Machine-learning estimates (not first-principles results):

Within ML-DFT (r2SCAN), Li2GeF6 (P321) is found to have a birefringence magnitude of 0.00. Within ML-hybrid DFT (HSE06), Sm2BaNiO6 (C2/m, no. 12) is found to have a birefringence magnitude of 0.19. Within ML-DFT (r2SCAN), HfTiO4 (Pbcm, no. 57) is found to have a birefringence magnitude of 0.14. Within ML-r²SCAN, of the electrons alone, at long wavelengths, RbBiTe2 (I41/amd, no. 141) is found to have a birefringence magnitude of 1.39. Within ML-HSEsol, of the electrons alone, at long wavelengths, Rb4LiSn8TeBr19 (P1) is found to have a birefringence magnitude of 0.23. Within ML-HSE06, of the electrons alone, at long wavelengths, Ca(P3)F (P63/mmc, no. 194) is found to have a birefringence magnitude of 0.56. Gd2Mo2O7 (Pnnm, no. 58) was studied in ML-r²SCAN+U and HSE06, where its birefringence magnitude equals 0.14. CaTaF7 (P21/m, no. 11) was studied in ML-r²SCAN, of the electrons alone, at long wavelengths, where its birefringence magnitude equals 0.02. Within ML-r²SCANh, of the electrons alone, at long wavelengths, Zr2Si3Ge3O16 (R-3, no. 148) is found to have a birefringence magnitude of 0.03. Within ML-hybrid DFT (HSE06), SrRh2(P2O7)2 (P-1, no. 2) is found to have a birefringence magnitude of 0.08. Within ML-HSE06, of the electrons alone, at long wavelengths, La2Si2O7 (P-1, no. 2) is found to have a birefringence magnitude of 0.04. Within ML-HSE06, of the electrons alone, at long wavelengths, Ca2SrTeO6 (R-3) is found to have a birefringence magnitude of 0.03. MgY11Nb3O24 (Cm) was studied in ML-r²SCAN, of the electrons alone, at long wavelengths, where its birefringence magnitude equals 0.15. Within ML-r²SCAN and r²SCAN+rVV10, Cd6In8Ag2B2Te17Se5 (P-42m, no. 111) is found to have a birefringence magnitude of 0.03. Within ML-r²SCAN and r²SCAN+rVV10, ScGa3S6 (P-31c, no. 163) is found to have a birefringence magnitude of 0.26. BiB7O12 (P-1, no. 2) was studied in ML-r²SCANh, of the electrons alone, at long wavelengths, where its birefringence magnitude equals 0.14. VGeF6 (R-3) was studied in ML-hybrid DFT (HSE06), where its birefringence magnitude equals 0.01. Within ML-DFT (r2SCAN), Ca2ZnF6 (P-31m, no. 162) is found to have a birefringence magnitude of 0.03. BaYAgS3 (Cmcm, no. 63) was studied in ML-hybrid DFT (HSE06), where its birefringence magnitude equals 0.12. Within ML-DFT (r2SCAN), Na4Zn2CuSn6O17 (P21/m, no. 11) is found to have a birefringence magnitude of 0.14. Within ML-hybrid DFT (HSE06), KBiGeO4 (Pnma, no. 62) is found to have a birefringence magnitude of 0.10. Within ML-DFT (r2SCAN), Rb3GdMgI6O20 (C2, no. 5) is found to have a birefringence magnitude of 0.10. Within ML-r²SCAN+U and HSE06, PbMnO(BO3) (Pnma, no. 62) is found to have a birefringence magnitude of 0.17. Within ML-DFT (r2SCAN), Si9As2P4H18 (C2/c, no. 15) is found to have a birefringence magnitude of 0.14. Within ML-DFT (r2SCAN), Sm3TaAlCr3O13 (P21/m) is found to have a birefringence magnitude of 0.05. Within ML-r²SCAN and r²SCAN+rVV10, Ca6As2O3 (R-3c, no. 167) is found to have a birefringence magnitude of 0.06. Within ML-hybrid DFT (HSE06), Na3WO3N (C2/c, no. 15) is found to have a birefringence magnitude of 0.12. Within ML-DFT (r2SCAN), Na9Al4Ag3F24 (P-1, no. 2) is found to have a birefringence magnitude of 0.01. Within ML-hybrid DFT (HSE06), Ba2GeO3 (C2/c, no. 15) is found to have a birefringence magnitude of 0.05. Within ML-hybrid DFT (HSE06), Y3NbO7 (Cmcm, no. 63) is found to have a birefringence magnitude of 0.04. 4H-BaSrMn2O6 was studied in ML-hybrid DFT (HSE06), where its birefringence magnitude equals 0.28. Within ML-hybrid DFT (HSE06), Sc4Sn3O12 (P-1, no. 2) is found to have a birefringence magnitude of 0.03.